- B2O2(WO3) (space group I-42m): ML-DFT-r2SCAN largest longitudinal piezoelectric modulus d 1 pC/N
- ScNb3(VO4)6 (space group R3): ML-DFT-r2SCAN largest longitudinal piezoelectric modulus d 7 pC/N
- Cu1 F11 Sr3 V1 (space group #5): ML-PBEsol+U largest longitudinal piezoelectric modulus d 5 pC/N
- Fe3 H3 Mo1 Na1 O10 Pt3 (space group #1): ML-r2SCAN+U+rVV10 and HSE06 largest longitudinal piezoelectric modulus d 7 pC/N
- Bi4 Ni4 Ti3 (space group #121): ML-r2SCAN+rVV10 and r2SCAN largest longitudinal piezoelectric modulus d 6 pC/N
- CaZnTe3SeO6 (space group Pmn21): ML-r2SCAN+rVV10 and r2SCAN largest longitudinal piezoelectric modulus d 21 pC/N
- C8H5ClN2O (space group #156): ML-r2SCAN+rVV10 and r2SCAN largest longitudinal piezoelectric modulus d 5 pC/N
- Cd2OS (space group Cm): ML-DFT-r2SCAN largest longitudinal piezoelectric modulus d 17 pC/N
- AgZnInSe3 (space group Cm): ML-r2SCAN+rVV10 and r2SCAN largest longitudinal piezoelectric modulus d 5 pC/N
- Co2 I7 Na3 (space group #5): ML-r2SCAN+U and HSE06 largest longitudinal piezoelectric modulus d 4 pC/N
- Nb1 Ni1 Sb1 (space group #216): ML-DFT-r2SCAN largest longitudinal piezoelectric modulus d 4 pC/N
- LaAlCF2 (space group P3m1): ML-DFT-r2SCAN largest longitudinal piezoelectric modulus d 7 pC/N
- SnGe2Si (space group I-42d): ML-DFT-r2SCAN largest longitudinal piezoelectric modulus d 0 pC/N
- Ca1 O6 Sr1 Zr2 (space group #4): ML-DFT-r2SCAN largest longitudinal piezoelectric modulus d 4 pC/N
- P2 Sn1 Sr1 (space group #122): ML-DFT-r2SCAN largest longitudinal piezoelectric modulus d 40 pC/N
- Ag2 S4 Sn1 Sr1 (space group #121): ML-r2SCAN+rVV10 and r2SCAN largest longitudinal piezoelectric modulus d 9 pC/N
- Ca1 Ga4 O7 (space group #31): ML-DFT-r2SCAN largest longitudinal piezoelectric modulus d 43 pC/N
- Wadsley–Roth Nb12WO33: ML-DFT-r2SCAN largest longitudinal piezoelectric modulus d 7 pC/N
- La4 O9 Sr3 (space group #146): ML-DFT-r2SCAN largest longitudinal piezoelectric modulus d 8 pC/N
- Br1 Cs1 O3 (space group #160): ML-DFT-r2SCAN largest longitudinal piezoelectric modulus d 18 pC/N
- Sn2Hg4S3O15 (space group P1): ML-DFT-r2SCAN largest longitudinal piezoelectric modulus d 15 pC/N
- B4 Er1 Ga3 O12 (space group #155): ML-DFT-r2SCAN largest longitudinal piezoelectric modulus d 7 pC/N
- Ba3Lu4ZnO10 (space group R3): ML-DFT-r2SCAN largest longitudinal piezoelectric modulus d 5 pC/N
- Bi1 S3 Y1 (space group #161): ML-DFT-r2SCAN largest longitudinal piezoelectric modulus d 27 pC/N
- Cl2 F3 O2 (space group #9): ML-r2SCAN+U and HSE06 largest longitudinal piezoelectric modulus d 11 pC/N
- Ag2CdSiS4 (space group I-42m): ML-DFT-r2SCAN largest longitudinal piezoelectric modulus d 8 pC/N
- Ce1 Cr1 O6 Sb1 (space group #102): ML-PBEsol+U largest longitudinal piezoelectric modulus d 2 pC/N
- Al5 Ca3 La3 O15 (space group #186): ML-DFT-r2SCAN largest longitudinal piezoelectric modulus d 1 pC/N
- Ca2 Ga1 In1 O5 (space group #46): ML-DFT-r2SCAN largest longitudinal piezoelectric modulus d 5 pC/N
- Y2Al2GeS8 (space group Cmc21): ML-DFT-r2SCAN largest longitudinal piezoelectric modulus d 8 pC/N
- Co3 Mn1 S4 (space group #215): ML-r2SCAN+U and PBEsol+U largest longitudinal piezoelectric modulus d 5 pC/N
- BaSrMgP2 (space group Cmc21): ML-r2SCAN+rVV10 and r2SCAN largest longitudinal piezoelectric modulus d 19 pC/N